Formula  Symmetry  Method  Remark  Result
Ca3Ni2O6  C2/c  ML-DFT (r2SCAN)  -  E_form -2.3 eV atom⁻¹
rhombohedral SrZrN2 (10-14)/monoclinic HfO2 (10-1) interface  -  ML-r2SCAN+rVV10 with HSE06 band edges  -  valence-band edge of SrZrN2 above that of HfO2 2.2 eV
Sc4GeN2S  P-3m1  an ML model of the bands' velocities (r2SCAN, with PBEsol's spin-orbit correction)  -  ħω_p (r²SCAN) 3.7 eV
amorphous SiAlTiOxNy (Si:Al:Ti = 67:21:12, O:N = 70:30)  -  ML-DFT (r2SCAN)  a learned potential made the glass  predicted band gap (tail states included) 2.1 eV
BaSb2(PO4)4  R-3  ML-r2SCAN+rVV10  -  hole eff. mass 8 m₀
amorphous Ac0.7Zn0.3O1.35 on GaN  -  ML-r2SCAN with hybrid band edges  a learned potential made the glass; this method failed a lab check  CBO (Ac0.7Zn0.3O1.35 relative to GaN) 0.9 eV
fluorite-type NiSi2 (110)/cubic MgAl2O4 (110) contact, fit 2  -  ML-r2SCAN+rVV10 with HSE06 band edges  this method failed a lab check  n-type SBH 3.0 eV
CuGaSiSe4  I-4  ML-hybrid DFT (HSE06)  -  ε_inf 6.8